{"compound": "largely disordered HfIr/Al2O3 interface", "method": "ML-r2SCAN", "remark": "a learned potential made the glass; this method failed a lab check", "effective metal work function [eV]": 3.87}